Predictions of a model fitted to DFT for known or invented materials (not simulated directly).

We ran ML-HSE06 on a Ga antisite on the Se site in FrGaO₈Se₂ (No. 12) (remark: further charges may be stable) and found that its transition level above valence band (+1/0) is 1.79 eV.
We ran ML-HSE06 on F substituting for Nb in Ag₂₄NbS₃₂Sb₇ (No. 8) (remark: further charges may be stable) and found that its transition level above valence band (+1/0) is 0.51 eV.